ML-r2SCAN+rVV10 gives monolayer antimonene on Sn(100) a work of adhesion W_adh for rigid separation of 0.44 J/m2.
ML-DFT-HSE06 predicts that amorphous Y18Ge15Te67 (remark: a learned potential made the glass) has an estimated band gap (tail states excluded) of 1.53 eV.
ML-r2SCAN+rVV10 gives the (010) surface of Rh-Ag-Ga compound Rh5AgGa6 (Pmmm) a γ_surf of 1.41 J/m2.
ML-DFT-r2SCAN predicts that HfC on BP(001) has a specific interface energy γi of 1.47 J/m2.
ML-r2SCAN with HSE06 band edges gives the calcium self-interstitial in calcium magnesium oxide (Ca5MgO6) (C2/m) (in the growth that favours it most) (remark: further charges may be stable) a formation energy (EF = Eg/2) of 3.47 eV.
ML-r2SCAN+rVV10 gives a bilayer of Nb2PdSe6 (remark: this method failed a lab check) a work of adhesion of 0.355 J/m2.
ML-DFT-r2SCAN gives the (110) surface of FeOsIrGe (F-43m) a work function of 4.94 eV.
ML-r2SCAN+rVV10 with HSE06 band edges gives P-4m2 Ga2AsP(112) [zincblende (110)] on P2/c InTaO4(110) a VBO (Ga2AsP relative to InTaO4) of 3.26 eV.
ML-r2SCAN with HSE06's shift gives amorphous Te90Al10 oxide (remark: a learned potential made the glass; this method failed a lab check) an estimated Tauc gap energy ET of 3.61 eV.
ML-r2SCAN on a learned potential's paths gives carbon vacancy migration in C3GaTi4 MAX phase (path: the easiest) a migration barrier of 3.74 eV.
ML-DFT-r2SCAN predicts that the (301) surface of potassium aluminum titanium selenide (KAlTiSe4) (I-4) has a γ_surf of 0.28 J/m2.
ML-DFT-HSE06 predicts that the (12-1) surface of Lu2SiO5 (C2/c) (from the bulk band edges) has a VBM depth below vacuum of 8.02 eV.